Estimated by a model fitted to DFT

Crystal & Theory & Remark & Result \\
\hline
cubic TiIr3(111) on top of tetragonal V8N(100) & ML-r²SCAN+rVV10 & - & ideal work of separation (W_sep) 5.89 J m-2 \\
cubic ScPd3(110) on top of cubic Mo3Ga(110) & ML-r²SCAN+rVV10 & - & ideal work of separation (W_sep) 4.46 J m-2 \\
hexagonal MnAs(10-10) on top of tetragonal ThOTe(001) & ML-r²SCAN+rVV10 & this method failed a lab check: work of separation & ideal work of separation (W_sep) 0.36 J m-2 \\
hexagonal Ti2InN(10-10) on top of hexagonal NbN(10-10) & ML-r²SCAN+rVV10 & - & ideal work of separation (W_sep) 2.2 J m-2 \\
hexagonal Dy(10-10) on top of orthorhombic Y3Ge5(001) & ML-r²SCAN+rVV10 & - & ideal work of separation (W_sep) 2.46 J m-2 \\
tetragonal Hf3Si2(111) on top of tetragonal RbAlF4(100) & ML-r²SCAN+rVV10 & this method failed a lab check: work of separation & ideal work of separation (W_sep) 0.95 J m-2 \\
P63/mmc Cd(0001) on Fm-3m ThN(111) & ML-r²SCAN+rVV10 & - & ideal work of separation (W_sep) 2.05 J m-2 \\
hexagonal Nb4AlC3(0001) on top of cubic TiC(100) & ML-r²SCAN+rVV10 & - & ideal work of separation (W_sep) 3.88 J m-2 \\
cubic LaCd(100) on top of rock-salt MgO(100) & ML-r²SCAN+rVV10 & this method failed a lab check: work of separation & ideal work of separation (W_sep) 0.51 J m-2 \\
trigonal CaZn2P2(0001) on top of trigonal SnS2(0001) & ML-r²SCAN+rVV10 & - & ideal work of separation (W_sep) 0.34 J m-2 \\
Al(111) coating on Al-terminated 211 MAX-structured V2AlC(0001) & ML-r²SCAN+rVV10 & this method has passed no lab check, and failed one on pairs that react & separation work 2.26 J m-2 \\
monoclinic Pt3Si(10-1) on top of CsCl-type ThTe(110) & ML-r²SCAN+rVV10 & - & ideal work of separation (W_sep) 3.41 J m-2 \\
Pnma Co2Si(101) on Fm-3m Li2Se(111) & ML-r²SCAN+rVV10 & this method failed a lab check: work of separation & ideal work of separation (W_sep) 1.07 J m-2 \\
cubic TiC(100) on top of hexagonal LaCu2(0001) & ML-r²SCAN+rVV10 & - & ideal work of separation (W_sep) 2.42 J m-2 \\
AlB2-type YbSi2(10-11) on top of orthorhombic SrNbO3(100) & ML-r²SCAN+rVV10 & - & ideal work of separation (W_sep) 1.77 J m-2 \\
cubic YPd3(110) on top of tetragonal BaSrTi2O6(100) [perovskite (110)] & ML-r²SCAN+rVV10 & this method failed a lab check: work of separation & ideal work of separation (W_sep) 2.01 J m-2 \\
hexagonal MoC(11-20) on top of monoclinic Ni3Sn4(100) & ML-r²SCAN+rVV10 & - & ideal work of separation (W_sep) 4.21 J m-2 \\
tetragonal V3B2(100) on top of cubic FeRh(110) & ML-r²SCAN+rVV10 & - & ideal work of separation (W_sep) 4.8 J m-2 \\
L12 NbRh3(100) on top of hexagonal ZrB2(0001) & ML-r²SCAN+rVV10 & - & ideal work of separation (W_sep) 5.84 J m-2 \\
orthorhombic Ba2ZnAs2(010) on top of antifluorite Na2O(111) & ML-r²SCAN+rVV10 & - & ideal work of separation (W_sep) 0.45 J m-2 \\
B2 TiTc(100) on top of rutile IrO2(110) & ML-r²SCAN+rVV10 & - & ideal work of separation (W_sep) 6.08 J m-2 \\
hexagonal ScTe(10-10) on top of hexagonal SrIn2P2(0001) & ML-r²SCAN+rVV10 & this method failed a lab check: work of separation & ideal work of separation (W_sep) 0.93 J m-2 \\
P63/mmc Er(0001) on P63mc PbI2(0001) [4H polytype] & ML-r²SCAN+rVV10 & this method failed a lab check: work of separation & ideal work of separation (W_sep) 1.43 J m-2 \\
tetragonal TiAlN2(001) [rock salt (100)] on top of cubic antiperovskite Ca3PN(100) & ML-r²SCAN+rVV10 & this method failed a lab check: work of separation & ideal work of separation (W_sep) 1.43 J m-2 \\